Predictions of a model fitted to DFT for known or invented materials (not simulated directly).

When KAl(PO4)(OH) (P-1, triclinic) is calculated with ML-DFT-r2SCAN, the electron–LO-phonon coupling constant αe is 2.62.